# Predictions of a model fitted to DFT for real and hypothetical materials (not simulated directly)

When MoSCl (F-43m) (temperature: 300) is calculated with ML-r2SCAN+rVV10, the Tr(κ_L)/3 of the isotopically pure material at 300 K (BTE, r2SCAN functional) is 8 W/m-K.
We ran ML-r2SCAN+rVV10 with HSE06 band edges on Fm-3m CsH(100) on Pca21 TiO2(100) and found that its band offset VBM(CsH) − VBM(TiO2) is 3.2 eV.